{"compound": "I-4 ZnGa2Te4(100) grown on Pm-3m PbTiO3(100)", "method": "ML-r2SCAN+rVV10 with HSE06 band edges", "VBM of the film relative to the substrate [eV]": -0.15}
{"compound": "vanadium manganese silicide (V4MnSi3)", "space_group": "Pmmm, orthorhombic", "method": "ML-r²SCAN", "plasma frequency [eV]": 2.81}
{"compound": "Rb3W2N5", "space_group": "I41", "system": "at 300 K", "method": "ML-r²SCAN", "lattice thermal conductivity κl in the absence of isotopic disorder [W m-1 K-1]": 1.23}
{"compound": "a-Al-Y-Si-O (cation ratio Al:Y:Si = 60:21:19)", "method": "ML-HSE06", "remark": "a learned potential made the glass", "predicted band gap Eg including band-tail states [eV]": 5.45}
{"compound": "amorphous BaO on GaN", "method": "ML-r2SCAN with hybrid band edges", "remark": "a learned potential made the glass; this method failed a lab check", "conduction band offset (CBO, barrier for electrons) [eV]": 0.70}
{"compound": "magnesium mercury telluride (MgHgTe2)", "space_group": "Pmc2_1, orthorhombic", "method": "ML-r2SCAN+rVV10", "effective mass of holes [m_e]": 0.73}
{"compound": "K2U2GeS6", "space_group": "C2/m", "method": "ML-HSE06", "predicted energy band gap [eV]": 1.65}
{"compound": "P63/m LaBr3(10-11) on F-43m AlSb(100)", "method": "ML-r2SCAN+rVV10 with HSE06 band edges", "VBM of the film relative to the substrate [eV]": -2.74}
{"compound": "silver fluoride (AgF3)", "space_group": "Fm-3m, cubic", "method": "ML-HSE06", "predicted energy band gap [eV]": 1.62}
{"compound": "Mo-Ag compound Mo3Ag2", "space_group": "R-3m, rhombohedral", "system": "(0001) face", "method": "an ML model of the study of adsorption in HSE06+D4 (starting from r2SCAN's structures)", "ΔE_ads(CO) at the HSE06-D4 level [eV]": -0.48}
{"compound": "Co26Pt2Rh3", "space_group": "P42/mnm", "method": "ML-GGA-PBEsol", "bulk elastic modulus [GPa]": 237}
{"compound": "Pnma Ir3Si4(100) on top of Pnnm InS(101)", "method": "ML-r2SCAN+rVV10 with HSE06 band edges", "remark": "this method failed a lab check", "Schottky barrier to the conduction band [eV]": 0.49}
{"compound": "Sc3KPd2", "space_group": "P4/mmm", "method": "ML-r²SCAN", "bulk elastic modulus [GPa]": 35.2}
{"compound": "strontium aluminum telluride (SrAl2Te4)", "space_group": "R-3, rhombohedral", "method": "ML-r²SCAN", "isotropic average of the lattice thermal conductivity tensor at 300 K without isotopic disorder (phonon Boltzmann equation, r2SCAN meta-GGA) [W m-1 K-1]": 0.85}
{"compound": "La-Hf-Ir-Zn compound LaHfIr2Zn", "space_group": "I-4m2, tetragonal", "method": "ML-r²SCAN", "enthalpy of formation [eV per atom]": -0.80}
{"compound": "amorphous germanium-arsenic-selenium (7 at.% Ge, 20 at.% As and 73 at.% Se)", "method": "ML-r2SCAN with HSE06's shift", "remark": "a learned potential made the glass; this method failed a lab check", "predicted optical band gap Eg from the Tauc plot [eV]": 1.58}